Estimates, from a fitted model

# ML-estimated stiffness coefficient C44 [GPa]
Ba12SnSe11S3 20
NaW2BrO7 24
Ti0.39V0.61 [Im-3m] 36
Zn0.98Hg0.02S 36
SrCoNi 20
hexagonal Li3O [P6/mmm, no. 191] 28
LaCu 17
Cu0.9977Pd0.0023 77
Na2CdFeF6 22
Dy2Se3 34
Zr3Cd3Ga2Br24 7.5
Y23Al23Ni54 56
As2Pt5 42
ReAg2F6 10
RhAu 90
Fe1.36Ni2.64 110
Mg7Cu3 23
Cu2Hg3Se5 22
K2AgBiCl6 7.8
Ta0.13W0.87 140
Nb3Mg6.26Te0.74 47
CaMg(SO3)2 28
Sr0.05Pb0.95O1.968 48